These calculated values have been blurred a little, so none is exact.

If approximate dielectric-dependent hybrid + spin-orbit coupling is used for the LaGaO₃/SrₓPb₁₋ₓTiO₃ (x = 0.5) interface (substrate: SrTiO₃(001)) (remark: this method failed a lab check: barrier for electrons), the resulting electron barrier from the first layer into the second is -2.0 eV.
For the electron barrier from the first layer into the second for the InAs₁₋ₓPₓ (x = 0.0625)/In₀.₈₁₂₅Al₀.₁₈₇₅As₀.₆₈₇₅P₀.₃₁₂₅ interface (substrate: GaSb(001)), the approximate HSE06 + spin-orbit coupling value is about 0.23 eV.
What does approximate HSE06 + spin-orbit coupling give for the electron barrier from the first layer into the second of the GaAs₁₋ₓPₓ (x = 0.6875)/GaP interface (substrate: GaP(001))? -0.09 eV.
The approximate HSE06 + spin-orbit coupling data give the electron barrier from the first layer into the second for the InₓAl₁₋ₓSb (x = 0.875)/In₀.₁₂₅Al₀.₁₈₇₅Ga₀.₆₈₇₅Sb interface (substrate: In₀.₅₆₂₅Al₀.₄₃₇₅Sb(001)) as about -0.2 eV.
